Estimated by a model fitted to DFT

| Compound | Theory | Remark | Work of separation [J/m²] |
|---|---|---|---|
| I4$_{1}$/amd Zr$_{9}$S$_{2}$(001)/Fd$\bar{3}$m MgCu$_{2}$(100) | estimated r2SCAN+rVV10 | - | 3.18 |
| Ccce AuSn$_{4}$(010)/R$\bar{3}$m TlBiTe$_{2}$(10$\bar{1}$4) | estimated r2SCAN+rVV10 | this method failed a lab check: work of separation | 0.58 |
| Im-3m Ir3Ge7(100) on P6/mmm YSi2(10-10) | estimated r2SCAN+rVV10 | - | 1.89 |
| Pnma TiB(210) on P213 CoSi(100) | estimated r2SCAN+rVV10 | - | 4.51 |
| P6$_{3}$/mmc Lu(10$\bar{1}$1)/I4$_{1}$md TaAs(103) | estimated r2SCAN+rVV10 | - | 3.08 |
| F$\bar{4}$3m BN(100)/R$\bar{3}$m CuAlO$_{2}$(01$\bar{1}$2) | estimated r2SCAN+rVV10 | - | 1.4 |
| I4/mcm TlInTe$_{2}$(100)/R$\bar{3}$m Th$_{3}$N$_{4}$(01$\bar{1}$5) | estimated r2SCAN+rVV10 | - | 0.55 |
| P6/mmm AlB2(10-11) on Pm-3m TiTc(100) | estimated r2SCAN+rVV10 | - | 4.79 |
| R32 Ni3S2(10-11) on P42/mnm V8N(100) | estimated r2SCAN+rVV10 | - | 4.05 |
| P6$_{3}$/mmc Mg(10$\bar{1}$0)/Fm$\bar{3}$m Li$_{2}$S(111) | estimated r2SCAN+rVV10 | this method failed a lab check: work of separation | 0.36 |
| P$\bar{4}$m2 AlGaAs$_{2}$(100) [zincblende (110)]/Fddd Ag$_{2}$SO$_{4}$(011) | estimated r2SCAN+rVV10 | - | 1.63 |
| Fd$\bar{3}$m LaRu$_{2}$(110)/P4$_{2}$/mnm RuO$_{2}$(101) | estimated r2SCAN+rVV10 | - | 3.36 |
| MgB$_{2}$(10$\bar{1}$1) (aluminium diboride structure)/Ag(001) interface | estimated r2SCAN+rVV10 | this method has passed no lab check, and failed one on pairs that react | 2.02 |
| P4/mbm YB$_{4}$(100)/Pbcn W$_{2}$C(101) | estimated r2SCAN+rVV10 | - | 3.87 |
| Cmcm CrB(021) on Pm-3m HfRu(110) | estimated r2SCAN+rVV10 | - | 5.08 |
| R$\bar{3}$m Bi$_{2}$Te$_{3}$(0001)/Fm$\bar{3}$m MnSe(100) | estimated r2SCAN+rVV10 | - | 0.39 |
| Cmc2$_{1}$ Si$_{2}$N$_{2}$O(110)/P$\bar{3}$m1 CaMg$_{2}$Bi$_{2}$(0001) | estimated r2SCAN+rVV10 | - | 1.32 |
| P$\bar{3}$m1 CaMg$_{2}$Sb$_{2}$(0001)/P$\bar{3}$m1 BaMg$_{2}$As$_{2}$(0001) | estimated r2SCAN+rVV10 | - | 1.56 |
| C2/c Ta$_{6}$S(10$\bar{1}$)/Im$\bar{3}$m W(110) | estimated r2SCAN+rVV10 | - | 4.77 |
| Pnma PtGe(001)/Pnma Co$_{2}$Si(101) | estimated r2SCAN+rVV10 | - | 3.46 |
| Fm-3m ThN(111) on Fm-3m Ca(110) | estimated r2SCAN+rVV10 | - | 1.74 |
| P42/n Zr3Ge(100) on Fd-3m ZrW2(100) | estimated r2SCAN+rVV10 | - | 4.69 |
| Im-3m W(110) on I4/mmm PbF4(001) | estimated r2SCAN+rVV10 | this method failed a lab check: work of separation | 4.51 |
| P63/mcm Ti5Si3(10-10) on Fd-3m YNi2(100) | estimated r2SCAN+rVV10 | - | 3.75 |
| P$\bar{3}$m1 ZrTe$_{2}$(0001)/Cmmm CdUO$_{4}$(010) | estimated r2SCAN+rVV10 | this method failed a lab check: work of separation | 0.31 |
| P6$_{3}$/mmc Ta$_{3}$AlC$_{2}$(0001)/P6/mmm ThNi$_{2}$(0001) | estimated r2SCAN+rVV10 | - | 5.03 |
| Cmcm NbB(111)/Fm$\bar{3}$m ZrN(100) | estimated r2SCAN+rVV10 | - | 2.84 |
| Fm-3m ZrB12(111) on P-31c Ti6O(0001) | estimated r2SCAN+rVV10 | - | 8.55 |
| C2/m Hf$_{2}$Te(100)/Pm$\bar{3}$m PdCu$_{3}$(110) | estimated r2SCAN+rVV10 | - | 2.57 |
| Fm$\bar{3}$m PbS(111)/P$\bar{3}$m1 ZrS$_{2}$(0001) | estimated r2SCAN+rVV10 | - | 0.28 |
| SiO$_{2}$(110) (rutile structure)/Ce(111) interface | estimated r2SCAN+rVV10 | this method failed a lab check: a work of adhesion's change between two substrates | 1.9 |
| P6/mmm NdGa2(0001) on P6/mmm YSi2(10-11) | estimated r2SCAN+rVV10 | - | 2.25 |